Calculated results with some random noise added

approximate HSE06 predicts that the Ca-Ge pair (Ca_Al–Ge_Al) in corundum (Al₂O₃) (remark: some electrons of Ca_Al–Ge_Al(-3) may be the host's own; some electrons of Ca_Al–Ge_Al(-4) may be the host's own) has a transition level above valence band (-3/-4) of 7.83 eV.

approximate HSE06 gives the Al-W pair (Al_Zr–W_Hf) in ordered Hf₀.₅Zr₀.₅O₂ (space group Pc, No. 7) (alloy in an ordered configuration) a binding energy (positive if they attract) (Al_Zr(-1) + W_Hf(0) → Al_Zr–W_Hf(-1)) of -0.19 eV.

approximate HSE06 gives the Nb-O pair (Nb_Hf–Oᵢ) in baddeleyite-type HfO₂ a binding energy (positive if they attract) (between neutral defects) of 1.05 eV.

approximate HSE06 gives Ti on Zr's site next to interstitial F in monoclinic ZrO2 (space group P21/c) (remark: the host may rearrange around Ti_Zr–F_i(0); Ti_Zr–F_i can rearrange into a lower defect) a transition level above valence band (0/-1) of 1.26 eV.